Machine-learning estimates, not calculations

formula  space group  system  theory  result
4H-SiC  -  Cl atom at an interstitial site beside Si in place of one C atom  estimated HSE06  Fermi-level-dependent binding energy at the valence band's top 1.05 eV
monoclinic HfO2  P21/c  Ca occupying one Hf site immediately neighbouring one Mn atom in an interstitial position  surrogate HSE06  binding energy (positive if they attract) (Ca_Hf(-2) + Mn_i(+3) → Ca_Hf–Mn_i(+1)) 2.1 eV